Surrogate-model predictions

A complex of a single Nb atom replacing Hf and one Na atom in an interstitial position at nearest-neighbour separation in monoclinic HfO2 was studied in ML-predicted HSE06 (remark: shallow levels aren't counted), where its transition level above valence band (+1/0) equals 4.17 eV.